According to ML-DFT (r2SCAN), LiBiVO5 (lithium bismuth vanadium oxide) (P-1, no. 2) has a hole mass of 4.0 m_e.